Neural-network predictions for real and hypothetical materials (not first-principles results):

- LuHfN2 [R-3m, rhombohedral]: ML-DFT (r2SCAN) intraband plasma energy at the r2SCAN level 6.61 eV
- Sc2Mn3Ga4Fe3Co5 [C2/m, monoclinic]: ML-DFT (r2SCAN) plasma frequency 2.51 eV
- SrScAl6 [P4/mmm, tetragonal]: ML-DFT (r2SCAN) plasma frequency 4.78 eV
- CoSn2BiAs2 [C2/m, monoclinic]: ML-r2SCAN+rVV10 plasma frequency 3.25 eV
- Co2AsTe2 [P63/mmc]: ML-r2SCAN+rVV10 plasma frequency 3.83 eV
- Zn3SbPt4 [C2/m]: ML-DFT (r2SCAN) plasma frequency 5.90 eV
- Cd3SnAs3 [P-6m2, hexagonal]: an ML model of the bands' velocities (r2SCAN, with PBEsol's spin-orbit correction) intraband plasma energy at the r2SCAN level 2.99 eV
- Mg2TlPt4Rh [Fm-3m, cubic]: ML-DFT (r2SCAN) plasma frequency 4.09 eV
- Ti3Au2Al4 [I4/mmm]: ML-DFT (r2SCAN) plasma frequency 3.31 eV
- TiPd6Mg [P4/mmm]: ML-DFT (r2SCAN) plasma frequency 4.11 eV
- MgTe2 [R-3m, rhombohedral]: ML-r2SCAN, from the Fermi surface average plasma frequency ω_p 3.79 eV
- KBi2As [R-3m, rhombohedral]: ML-r2SCAN+rVV10, from the Fermi surface average plasma frequency ω_p 3.84 eV
- YbCdGaAg3Sn [R3m, rhombohedral]: ML-DFT (r2SCAN) plasma frequency 4.95 eV
- Sr2Au3In [Fmmm]: ML-DFT (r2SCAN) plasma frequency 4.41 eV
- Sc4Cu3Ni9Rh2 [C2/m, monoclinic]: ML-DFT (r2SCAN) plasma frequency 2.87 eV
- BaCu2Ge3Pd9 [P-1, triclinic]: ML-DFT (r2SCAN) plasma frequency 3.45 eV
- Ca2MgIrRu2 [R-3m, rhombohedral]: ML-DFT (r2SCAN) plasma frequency 3.87 eV
- Pr6Pd13Cd4 [Im-3m, cubic]: ML-DFT (r2SCAN) plasma frequency 2.67 eV
- BaMg10Pt2 [Fmmm, orthorhombic]: ML-DFT (r2SCAN) plasma frequency 4.10 eV
- Lu2AsP [P63/mmc]: ML-DFT (r2SCAN) plasma frequency 2.16 eV
- Ta12MgFe3 [P4/mmm, tetragonal]: ML-DFT (r2SCAN) plasma frequency 3.21 eV
- MnAl2Sn [P4/nmm, tetragonal]: ML-DFT (r2SCAN) plasma frequency 4.43 eV
- TaLaB4 [Cmmm, orthorhombic]: ML-DFT (r2SCAN) plasma frequency 3.44 eV
- NbV2Mo3 [P4/mmm, tetragonal]: ML-DFT (r2SCAN) plasma frequency 7.44 eV
- AlVSb3 [P-62m, hexagonal]: ML-DFT (r2SCAN) plasma frequency 2.25 eV
- Ba4UGa2As8Pd9 [P-4m2, tetragonal]: ML-DFT (r2SCAN) plasma frequency 2.74 eV
- HfTa2Rh [Immm, orthorhombic]: ML-DFT (r2SCAN) plasma frequency 4.96 eV
- YRh4La4 [P4_2/n, tetragonal]: ML-DFT (r2SCAN) plasma frequency 2.67 eV
- Eu2Cu3MgAs4 [P-4m2, tetragonal]: ML-DFT (r2SCAN) plasma frequency 3.40 eV
- Ca2Pd5Sb2 [P4/mmm, tetragonal]: ML-DFT (r2SCAN) plasma frequency 3.90 eV
- AlWRhIr [I-4m2]: ML-DFT (r2SCAN) plasma frequency 5.30 eV
- Zr2PdNi9 [P4/mmm, tetragonal]: ML-DFT (r2SCAN) plasma frequency 2.93 eV